Throughout this document, values are a machine-learned model's estimates of what the named functional would produce, not calculations or measurements. Some random noise has been added.

We consider a defect pair of a substitutional Br impurity at the O site and a Be vacancy (Br_O–V_Be) in wurtzite BeO, for which the ML-predicted HSE06 hybrid DFT complex binding energy (neutral pair from neutral constituents, energy cost of separating the pair) is 8.3 eV.
Entry for the Be-Ga pair (Be_B–Ga_B) in BN (F-43m): ML-predicted HSE06 hybrid DFT binding energy (positive if they attract) (between neutral defects) = about 1.6 eV.
In ML-predicted HSE06 hybrid DFT, the binding energy (positive if they attract) (between neutral defects) associated with cobalt substituting for hafnium paired with the nickel interstitial in ferroelectric orthorhombic hafnium oxide is 6.0 eV.
Using ML-predicted HSE06 hybrid DFT, we find that the binding energy (positive if they attract) (between neutral defects) for a substitutional Cu impurity at the Mo site adjacent to a substitutional Sb impurity at the S site in 2H-MoS<sub>2</sub> (P6<sub>3</sub>/mmc) is 1.1 eV.
ML-predicted HSE06 hybrid DFT predicts the binding energy (positive if they attract) (between neutral defects) for a pair made of interstitial nitrogen and interstitial vanadium in θ-Al₂O₃ to be 5.4 eV.
